# Machine-learning estimates for real and hypothetical materials

the cubic SrO(100)/cubic RuS<sub>2</sub>(100) interface was studied in ML-r²SCAN+rVV10 with HSE06 band edges, where its valence band offset of SrO with respect to RuS<sub>2</sub> equals 0.5 eV.

Within ML-r²SCAN+rVV10 with HSE06 band edges, the cubic ThO<sub>2</sub>(110)/orthorhombic YScO<sub>3</sub>(100) interface, lattice match 2 is found to have a valence band offset of ThO<sub>2</sub> with respect to YScO<sub>3</sub> of 0.0 eV.

Within ML-r²SCAN+rVV10 with HSE06 band edges, Fm-3m RbBr(110) on Pmc21 InGaN2(010) [wurtzite (10-10)] is found to have a valence band offset of RbBr with respect to InGaN<sub>2</sub> of -2.1 eV.

Fm-3m BaS(100) on Cm ScAl3N4(010) [wurtzite (11-20)] was studied in ML-r²SCAN+rVV10 with HSE06 band edges, where its valence band offset of BaS with respect to ScAl<sub>3</sub>N<sub>4</sub> equals 0.2 eV.

Within ML-r²SCAN+rVV10 with HSE06 band edges, the monoclinic La<sub>2</sub>Si<sub>2</sub>O<sub>7</sub>(001)/rhombohedral KTbS<sub>2</sub>(10-14) interface (remark: 4f levels left out) is found to have a valence band offset of La<sub>2</sub>Si<sub>2</sub>O<sub>7</sub> with respect to KTbS<sub>2</sub> of -2.1 eV.

the cubic AgSbF<sub>6</sub>(110)/cubic AlP(110) interface was studied in ML-r²SCAN+rVV10 with HSE06 band edges, where its valence band offset of AgSbF<sub>6</sub> with respect to AlP equals -2.0 eV.

the cubic Ca<sub>3</sub>SnO(110)/rhombohedral RbErO<sub>2</sub>(10-14) interface was studied in ML-r²SCAN+rVV10 with HSE06 band edges (remark: 4f levels left out), where its valence band offset of Ca<sub>3</sub>SnO with respect to RbErO<sub>2</sub> equals 4.6 eV.

the orthorhombic Ag<sub>3</sub>PS<sub>4</sub>(110)/orthorhombic Sr<sub>2</sub>SnS<sub>4</sub>(010) interface was studied in ML-r²SCAN+rVV10 with HSE06 band edges, where its valence band offset of Ag<sub>3</sub>PS<sub>4</sub> with respect to Sr<sub>2</sub>SnS<sub>4</sub> equals 0.5 eV.

Within ML-r²SCAN+rVV10 with HSE06 band edges, P-3m1 ZrS2(0001) on P42/mnm TiO2(110) is found to have a valence band offset of ZrS<sub>2</sub> with respect to TiO<sub>2</sub> of 1.3 eV.

Within ML-r²SCAN+rVV10 with HSE06 band edges, R-3 ScCl3(0001) on P-6m2 InSe(0001) is found to have a valence band offset of ScCl<sub>3</sub> with respect to InSe of -3.3 eV.

Within ML-r²SCAN+rVV10 with HSE06 band edges, Pnma MgB4(100) on P3121 AlSbO4(0001) is found to have a valence band offset of MgB<sub>4</sub> with respect to AlSbO<sub>4</sub> of 5.2 eV.

the rhombohedral B<sub>6</sub>O(10-11)/cubic CdS(110) interface was studied in ML-r²SCAN+rVV10 with HSE06 band edges, where its valence band offset of B<sub>6</sub>O with respect to CdS equals 0.9 eV.

Within ML-r²SCAN+rVV10 with HSE06 band edges, the orthorhombic KAs(010)/cubic CaF<sub>2</sub>(111) interface, lattice match 2 is found to have a valence band offset of KAs with respect to CaF<sub>2</sub> of 6.9 eV.

Within ML-r²SCAN+rVV10 with HSE06 band edges, the rhombohedral Ga<sub>2</sub>O<sub>3</sub>(01-12)/rhombohedral Sb<sub>2</sub>TeSe<sub>2</sub>(0001) interface is found to have a valence band offset of Ga<sub>2</sub>O<sub>3</sub> with respect to Sb<sub>2</sub>TeSe<sub>2</sub> of -2.6 eV.

the TiO<sub>2</sub>(112) (I4<sub>1</sub>/amd)/trigonal SrMg<sub>2</sub>As<sub>2</sub>(10-11) interface was studied in ML-r²SCAN+rVV10 with HSE06 band edges, where its valence band offset of TiO<sub>2</sub> with respect to SrMg<sub>2</sub>As<sub>2</sub> equals -3.5 eV.

the orthorhombic SrSi<sub>6</sub>N<sub>8</sub>(010)/rhombohedral InSe(0001) interface was studied in ML-r²SCAN+rVV10 with HSE06 band edges, where its valence band offset of SrSi<sub>6</sub>N<sub>8</sub> with respect to InSe equals -1.2 eV.